Estimates only: a machine-learned model predicted what each named method would give, and no value below is a calculation or measurement. Some random noise has been added.

Question: For Pt at a site normally held by Si with Te at a site normally held by Si as its nearest neighbour in silicon, what is the association energy (energy released on pairing, with all species neutral) in estimated HSE06? Answer: 1.66 eV.
Question: For one O atom in an interstitial position added to the Bi2V complex in Ge, what is the capture energy (drop in energy on adding one neutral interstitial to the neutral cluster) in estimated HSE06? Answer: 1.7 eV.
The estimated r2SCAN data give the solute segregation energy (energy with the dopant at its preferred interface site less that with it in the semiconductor) for the Sb-on-Si substitution in the interfacial region of Ni3Sn4 (relaxed from COD 2106093)/Si(111) (remark: an idealized interface) as -0.94 eV.
The separation energy per unit area (after relaxation, impurity kept on the side that minimizes the energy) for CuAu(101)/ZnF2(110) (rutile structure) with 3.2 Cl atoms per square nanometre between film and substrate (remark: not checked against measurements), according to estimated r2SCAN, is 0.2 J/m2.
Entry for a single Ge atom replacing Si at the Si(001) face beneath a layer of Pd3B (remark: an idealized interface): estimated r2SCAN segregation energy (best interface site versus semiconductor bulk, negative values favour pile-up) = 0.02 eV.
At the estimated r2SCAN level, the segregation energy per atom (most stable interface position minus a position inside the semiconductor) for the IrSi/SiGe(110) interface with a single Mn interstitial (remark: an idealized interface) is -1.7 eV.
The table lists the estimated r2SCAN+rVV10 work of separation (relaxed separated slabs minus the joined interface, per unit area, with the impurity on its preferred side) for an overlayer of Ru(0001) on Fe2P-type Pd2Si(11-21) with B at 1.9 atoms per nm² at the buried interface (remark: this method has passed no lab check, and failed one on pairs that react) as about 4.4 J/m².
Based on estimated r2SCAN, the bulk-to-interface segregation energy for Ti3Cu4 (relaxed from COD 1525233) on Ge(001) with the Te_Ge substitutional defect at the interface (remark: an idealized interface) is estimated at -2.60 eV.
The estimated HSE06 number for the complex binding energy (sum of the two neutral formation energies minus that of the neutral pair) of the 1NN complex of Cu on the Be sublattice with the F_i defect in BeO is about 2.5 eV.
[estimated HSE06] The neutral-pair binding energy (positive when the pair is more stable than its separate neutral parts) for an extra Nb atom between lattice sites immediately neighbouring the La-on-Si substitution in SiGe, ordered as zinc blende (the real alloy is random) is about 2.36 eV.
For reference, the estimated HSE06 interstitial trapping energy (energy before capture minus energy after, neutral charge states throughout) for the complex formed when the Mo_i defect joins a dopant-vacancy complex of composition N4V in silicon is -0.01 eV.
At the estimated r2SCAN level, the dopant segregation energy (positive if the dopant prefers the semiconductor interior to every interface site) for an interface between HfIr3 and SiGe(110) containing an interstitial Ag atom (remark: an idealized interface) is -1.6 eV.
